| crystal | space group | case | functional | result |
|---|---|---|---|---|
| cubic KBaHgAs | F-43m, no. 216 | - | ML-r2SCAN | isotropic average of the lattice thermal conductivity tensor at 300 K without isotopic disorder (phonon Boltzmann equation, r2SCAN meta-GGA) 0.64 W/m·K |
| orthorhombic KTlBiF6 | Cmmm, no. 65 | at 300 K | ML-r2SCAN | lattice thermal conductivity κ_pure of isotopically pure material 0.94 W/m·K |
| tetragonal HgCd4S5 | I-4, no. 82 | at 300 K | ML-r2SCAN+rVV10 | lattice thermal conductivity κ_pure of isotopically pure material 1.98 W/m·K |
| monoclinic Ba2GeP2 | P2_1/c, no. 14 | temperature: 300 | ML-r2SCAN+rVV10 | isotropic average of the lattice thermal conductivity tensor at 300 K without isotopic disorder (phonon Boltzmann equation, r2SCAN meta-GGA) 2.28 W/m·K |